Machine-learning estimates, not calculations

trigonal SiTe2(0001)/cubic BaF2(111) by ML-predicted r2SCAN+rVV10 (remark: this method failed a lab check: work of separation) -> work of separation W_sep 0.22 J/m^2
Fm-3m YB12(110) on Pnma Ni2Ge(001) by ML-predicted r2SCAN+rVV10 -> work of separation W_sep 4.37 J/m^2
cubic RhSi(110)/rhombohedral AgScO2(01-12) by ML-predicted r2SCAN+rVV10 (remark: this method failed a lab check: work of separation) -> work of separation W_sep 1.52 J/m^2
cubic ScSe(100)/CsCl-type VTc(110) by ML-predicted r2SCAN+rVV10 -> work of separation W_sep 2.22 J/m^2
α-Ti2Se(010)/hexagonal YSi2(11-20) by ML-predicted r2SCAN+rVV10 -> work of separation W_sep 2.26 J/m^2
face-centered cubic Rh(100)/orthorhombic perovskite NaMgF3(010) by ML-predicted r2SCAN+rVV10 (remark: this method failed a lab check: work of separation) -> work of separation W_sep 0.78 J/m^2
TiSi2(010) (Cmcm)/cubic MgAu(100) by ML-predicted r2SCAN+rVV10 -> work of separation W_sep 2.32 J/m^2
hexagonal Sm(0001)/chalcopyrite AgGaTe2(110) by ML-predicted r2SCAN+rVV10 (remark: this method failed a lab check: work of separation) -> work of separation W_sep 1.82 J/m^2